Surrogate-model predictions for known or invented materials

Q: What does ML-r2SCAN meta-GGA give for Mg6HfO8 (Fm-3m)?
A: The me* is 0.40 m_e.

Q: What does ML-r2SCAN+U give for Na3S(CO3)(VO4) (P21/m)?
A: The me* is 15.8 m_e.

Task: estimate the ML-r2SCAN+U result for Nb18Ti5CuO36 (P1, No. 1).
Answer: me* 10.4 m_e

Task: estimate the ML-r2SCAN meta-GGA result for Ga3Mg7Sb3S7 (Pmm2, No. 25).
Answer: me* 0.234 m_e

Q: What does ML-r2SCAN meta-GGA give for RhLa5S8 (I-4, No. 82)?
A: The me* is 2.50 m_e.

Task: estimate the ML-r2SCAN meta-GGA result for IrAgF7 (Pnma, No. 62).
Answer: me* 3.2 m_e

Task: estimate the ML-r2SCAN+rVV10 result for ordered Rb0.125K0.375Cs0.5Br (R-3m, No. 166).
Answer: me* 0.38 m_e

Task: estimate the ML-r2SCAN+rVV10 result for Fe16SeS7Br16 (P-1).
Answer: me* 11.2 m_e

Task: estimate the ML-r2SCAN+rVV10 result for SnYCsS3 (P21/m, No. 11).
Answer: me* 0.52 m_e

Q: What does ML-r2SCAN meta-GGA give for BaZn15S16 (P63mc)?
A: The me* is 0.231 m_e.

Task: estimate the ML-r2SCAN+rVV10 result for ordered K1.5Rb1.5Pb2Br7 (P1, No. 1).
Answer: me* 0.55 m_e

Q: What does ML-r2SCAN+rVV10 give for Cs5K2Na5Ag3Se5Cl5 (P-421m)?
A: The me* is 0.39 m_e.

Task: estimate the ML-r2SCAN+rVV10 result for Cd4PoTe3 (I-42m, No. 121).
Answer: me* 0.076 m_e

Task: estimate the ML-r2SCAN+rVV10 result for Pb2TaF9 (P213).
Answer: me* 15.3 m_e

Task: estimate the ML-r2SCAN+rVV10 result for Cs3BrCl2 (P-3m1).
Answer: me* 0.42 m_e

Task: estimate the ML-r2SCAN+rVV10 result for O8H11N5 (P-1).
Answer: me* 12.8 m_e